1. SrCuTeF in P4/nmm, N on Te's site, in the growth that favours it most: ML-r2SCAN with HSE06 band edges (remark: further charges may be stable) defect formation energy at mid-gap 3.31 eV
2. GeSiS4 in I-4, Ni on Si's site: an ML model of the study of a defect (r2SCAN, against HSE06's band edges) (remark: further charges may be stable) defect formation energy at mid-gap under the most favorable growth conditions 1.61 eV
3. Be3Se2S in Cc, #9, Be vacancy (VBe), optimal growth conditions for forming the defect: ML-r2SCAN+rVV10 with HSE06 band edges (remark: further charges may be stable) defect formation energy at mid-gap 1.17 eV
4. ordered AlSb0.75As0.25 in P-43m, #215, Ge at the Sb position (GeSb): an ML model of the study of a defect (r2SCAN+rVV10, against HSE06's band edges) (remark: further charges may be stable) defect formation energy at mid-gap under the most favorable growth conditions 0.21 eV
5. SrMg2Si3O9 in P-1, #2, antisite Mg on the Sr sublattice (MgSr), optimal growth conditions for forming the defect: ML-r2SCAN with HSE06 band edges (remark: further charges may be stable) defect formation energy at mid-gap 1.12 eV
6. MgWO4 in P2/c, #13, Nb at the W position (NbW), optimal growth conditions for forming the defect: ML-r2SCAN with HSE06 band edges (remark: further charges may be stable) defect formation energy at mid-gap 0.80 eV
7. SrNdAlGeO6 in P21/m, Sr vacancy, in the growth that favours it most: ML-r2SCAN with HSE06 band edges (remark: further charges may be stable) defect formation energy at mid-gap 0.41 eV
8. Zn2SnO4 in Cmmm, Al on Zn's site, in the growth that favours it most: ML-r2SCAN with HSE06 band edges (remark: further charges may be stable) defect formation energy at mid-gap -0.84 eV
9. Ca10(PO4)6S in P-3, #147, P vacancy (VP), optimal growth conditions for forming the defect: ML-r2SCAN with HSE06 band edges (remark: further charges may be stable) defect formation energy at mid-gap 4.86 eV
10. Zn3(AsO4)2 in P2_1/c, #14, Br at an interstitial site (Br_i), optimal growth conditions for forming the defect: ML-r2SCAN with HSE06 band edges (remark: further charges may be stable) defect formation energy at mid-gap 3.04 eV
11. Y4SiO8 in Pnma, #62, O vacancy (VO), optimal growth conditions for forming the defect: ML-r2SCAN with HSE06 band edges (remark: further charges may be stable) defect formation energy at mid-gap -0.13 eV
12. ordered Cd0.5Mg0.5Se in Pmn2_1, #31, antisite Mg on the Cd sublattice (MgCd), optimal growth conditions for forming the defect: ML-r2SCAN+rVV10 with HSE06 band edges (remark: further charges may be stable) defect formation energy at mid-gap -0.03 eV
13. Sc7BO12 in C2/c, #15, B interstitial (B_i), optimal growth conditions for forming the defect: ML-r2SCAN with HSE06 band edges (remark: further charges may be stable) defect formation energy at mid-gap -0.44 eV
14. SnUO4 in Pbcm, #57, antisite Sn on the U sublattice (SnU), optimal growth conditions for forming the defect: ML-r2SCAN with HSE06 band edges (remark: further charges may be stable) defect formation energy at mid-gap 1.50 eV
15. Ba2OS in Pmmn, Fr on Ba's site, in the growth that favours it most: ML-r2SCAN with HSE06 band edges (remark: further charges may be stable) defect formation energy at mid-gap 0.37 eV
16. RhPSe in P2_13, #198, F at the Se position (FSe), optimal growth conditions for forming the defect: ML-r2SCAN with HSE06 band edges (remark: further charges may be stable) defect formation energy at mid-gap 1.85 eV